Neural-network predictions for real and hypothetical materials (not calculations)

ML-r2SCAN gives ScPd2Pt2 (#12) an elastic constant (C12) of 164 GPa. ML-r2SCAN predicts that Au8SbO4(AsO4)7 (#5) (at a temperature of 300 K) has a lattice thermal conductivity in 100 nm grains of 1.67 W/(m K).